Within ML-r²SCAN+rVV10, tetragonal Ag2Se6Ta (P4/nbm, no. 125) is found to have an elastic anisotropy index Aᵁ of 2.19.